These calculated values have been blurred a little, so none is exact

4H-silicon carbide, S–vacancy complex (S$_{\mathrm{C}}$–V$_{\mathrm{Si}}$)
functional: approximate hybrid DFT (HSE06)
remark: S_C–v_Si can rearrange into a lower defect; v_Si can rearrange into a lower defect
pair binding energy ((S$_{\mathrm{C}}$–V$_{\mathrm{Si}}$)$^{2-}$ formed from S$_{\mathrm{C}}^{1+}$ + V$_{\mathrm{Si}}^{3-}$, positive means attraction): 5.71 eV

monoclinic hafnium oxide, He$_{\mathrm{i}}$ migration, charge state 0
functional: approximate hybrid DFT (HSE06)
migration barrier within the (1 0 0) plane: 1.53 eV

wurtzite ZnO in P63mc, N on O's site next to Si on Zn's site
functional: approximate hybrid DFT (HSE06)
pair binding energy (neutral defects, positive means attraction): 2.46 eV

WS2 in P63/mmc, H migration by the interstitial mechanism, bulk 2H, charge -1
functional: approximate hybrid DFT (HSE06)
remark: r2SCAN's barrier changed by -0.10 eV from the smaller supercell to the larger, so it may not be converged in the cell's size
migration barrier within the (0 0 1) plane: 0.68 eV

monoclinic zirconia, C–La complex (C$_{\mathrm{O}}$–La$_{\mathrm{Zr}}$)
functional: approximate hybrid DFT (HSE06)
pair binding energy ((C$_{\mathrm{O}}$–La$_{\mathrm{Zr}}$)$^{1-}$ formed from C$_{\mathrm{O}}^{0}$ + La$_{\mathrm{Zr}}^{1-}$, positive means attraction): 0.63 eV

alpha-quartz SiO2 in P3221, Hf on Si's site next to S on O's site
functional: approximate hybrid DFT (HSE06)
remark: some electrons of Hf_Si–S_O(-2) may be the host's own; the host may rearrange around Hf_Si–S_O(-2)
transition level ε(2-/0) measured from the VBM: 7.58 eV

sapphire (alumina), Ga–Ge complex (Ga$_{\mathrm{Al}}$–Ge$_{\mathrm{Al}}$)
functional: approximate hybrid DFT (HSE06)
pair binding energy (E$_{F}$ = E$_{v}$ + E$_{g}$/2, positive means attraction): 0.21 eV

Ni in Fm-3m, Nb migration by the vacancy mechanism, fcc, on Ni's site, paired with a vacancy of Ni
functional: approximate DFT (r2SCAN)
3D migration energy barrier E$_{m}$: 0.88 eV